At the ML-r²SCAN+rVV10 level, TiSi2(001) [Fddd] deposited on tetragonal TaRu(101) shows a contact potential difference V_CPD of -0.97 eV.
At the ML-r²SCAN level, TiNiSi-type DyPdAl (remark: 4f levels left out) shows a predicted band gap with SOC of 0.00 eV.
According to ML-r²SCAN+rVV10, C8H10N8O2 in R-3m has a mh (∥ ab) of 5.3 m_0.
At the ML-r²SCAN level, MnCoAs3N3 in P21 shows a Fermi-level spin polarization magnitude of 25.8 %.
At the ML-r²SCAN level, Sc10Se19 in P42/n (at 300 K) shows a κph ∥ c of 1.79 W m⁻¹ K⁻¹.
According to ML-r²SCAN+rVV10, LaPr2Ga9Sn3S21 in P21/c has a mean phonon frequency of 204 1/cm.
At the ML-r²SCAN+rVV10 with HSE06 band edges level, a Li-on-Hg substitution in HgS (mercuric sulfide) in Pnma (remark: further charges may be stable) shows an acceptor level (0/1−) below Ec of 1.41 eV.
At the ML-r²SCAN+rVV10 and r²SCAN level, CeMnSe2 in Pmc21 shows a largest piezoelectric shear constant d of 12.9 pC/N.
According to ML-r²SCAN+U shifted to the HSE06 gap, KU3Ni7O17 in Cmmm has a birefringence at 589 nm of 0.092.
At the ML-r²SCAN level, Ba2CuAu2 in C2/m shows a highest spin moment in any atom-centred sphere of 0.11 μ_B.
At the ML-r²SCAN+U level, BiCeO3 in Pnma shows a bulk modulus under hydrostatic loading of 96 GPa.
According to ML-r²SCAN+rVV10, MnBS2 in Pmc21 has a magnetic moment of 0.000 μ_B/atom.